Estimates, from a fitted model

Columns: ML-estimated highest zone-centre phonon frequency [cm⁻¹]; ML-estimated volume per atom [Å³]; ML-estimated melting point [K]; ML-estimated enthalpy of formation [eV per atom]; ML-estimated Debye temperature [K]
SnCrTe3: 249 28.8 1000 -0.31 181
RuDyO3: 634 11.51 2000 -2.53 415
Tl5MnSb7Pb4O19: 662 18.96 920 -1.28 180
AsH10C3Br [Pnma, #62]: 3200 11.56 320 -0.17 217
EuBiS3: 292 24.4 1300 -1.27 216
TiLaF: 305 20.1 1600 -1.93 277
Re2BiIO8: 960 17.09 970 -1.48 212
BaFeO2.47S0.15: 767 15.12 1700 -2.35 344
MnO2K2: 504 18.06 1200 -1.72 308
B2WPb6O12: 1320 15.56 1100 -1.76 213
Nb6N5: 598 11.48 2500 -1.11 557
NiC12: 1524 8.73 1800 0.21 943
FeScCa2O5 [Ima2, #46]: 728 12.75 2000 -3.03 522
OSi3: 675 16.97 1300 -0.75 519
H2C6O13: 2959 11.31 330 -1.23 308
K2NaY0.99Sr0.01F6: 498 16.42 1200 -3.62 347
Hg2Ca3F10: 374 13.68 1200 -3.18 308
PH3 [R-3, #148]: 2842 13.83 210 0.02 226
Cs2KYCl6: 288 34.2 1100 -2.51 179
Mg0.8Ru0.2: 317 19.54 1000 -0.07 351
MgSi2B2O8: 1227 10.00 1500 -3.02 807
CdBr2O6: 839 15.61 620 -0.33 228
Zn2Si: 263 17.36 990 -0.06 413
Br6MgSr2: 230 31.1 920 -2.26 174
TbSClO4: 1188 16.34 1200 -2.49 319
La0.05Eu0.95Bi2IO4: 561 18.56 1400 -1.94 230
ZnCrTe2O7: 806 13.19 1300 -1.54 337
MgCs3Sb2F15: 682 17.58 740 -2.88 204
I2O7: 910 14.39 460 -0.14 275
CaIr0.72Pt0.28O3: 687 11.49 1700 -1.90 378
MgGe2O5: 881 10.51 1700 -2.30 615
EuBa3Pb2O8: 630 16.91 1800 -2.42 290